Approximate values: calculated results with some random noise added.

With the approximate r2SCAN functional, the rigid work of separation for the interface between crystalline MoZrC₂ and Al₂O₃, with 7 O/nm² at the interface (remark: a learned potential made the glass) works out to about 2.3 J/m².
For Ga_Ge or Ga_Si at the Ge/Si₀.₂₅Ge₀.₇₅(001) heterointerface (0.79×10¹⁴ per cm²) (remark: the alloy is an ordered stand-in), the interface segregation energy with respect to a bulk-like site in Si₀.₂₅Ge₀.₇₅ expected from approximate r2SCAN is -0.1 eV.
If you need the impurity segregation energy from the bulk for B substituting for Si in atomic layer 1 of the interface between amorphous Ti₀.₅₀Si₀.₅₀ and Si (site 1, coordinated by 1 Ti and 4 Si, sample 23), approximate HSE06 + SOC gives about -1.0 eV.
Going by approximate r²SCAN+rVV10 with HSE06 band edges, the VBM of InGaO₃ relative to MgV₂O₆ for hexagonal InGaO₃(0001) on a monoclinic MgV₂O₆(101̄) substrate should be about 0.10 eV.
Result for a vertical BiTeBr/MoTe₂ heterostructure of monolayers (remark: unreliable, as it has next to no gap; this method failed a lab check: barrier for holes), approximate r²SCAN+rVV10 with HSE06 band edges level, VBM of MoTe₂ relative to BiTeBr: about 1.63 eV.
Q: What is the approximate HSE06 Eb for neutral defects (isolated defects minus complex) for a complex of vanadium substituting for silicon and a silicon-on-carbon antisite in 4H-SiC (P6₃mc)? A: 0.61 eV.
The short answer is that the approximate HSE06 + SOC CBM of Si₀.₈₇₅Ge₀.₁₂₅ relative to Si₀.₉₃₇₅Sn₀.₀₆₂₅ for Si0.9375Sn0.0625/Si0.875Ge0.125 on Si(110) is about 0.2 eV.
